Machine-learning estimates for known or invented materials (not first-principles results).

Sc2Ba2Se5 [Cmc21, #36]
functional: ML-HSE06
predicted electronic band gap: 1.99 eV

Rh3CaO8 [C2/m, #12]
functional: ML-HSE06
optical dielectric constant: 9.5

tetragonal SrNb4O6(001)/hexagonal MoSe2(0001) junction
functional: ML-r²SCAN+rVV10
remark: this method failed a lab check
work of separation (WoS): 0.78 J/m^2

VTaB2 [Cmcm, #63], (1 0 0)-oriented surface
functional: ML-r2SCAN
surface energy γ: 3.71 J/m^2